* Al7V8BO32 (#108), substitutional molybdenum impurity at the vanadium site (Mo_V): ML-HSE06 (remark: further charges may be stable) (0/+) level relative to the valence band maximum 3.18 eV